Estimates, from a fitted model

Caption: Y2Ni3Ge3 unit cell. ML-estimated elastic constant C11: 180 gigapascals.

"Pd3Sb7","ML-estimated elastic constant C11","155 GPa"

<!-- Zn0.74Ca0.0108Fe0.1692Mg0.08Al1.99O4 ML-estimated elastic constant C11: 301 gigapascals -->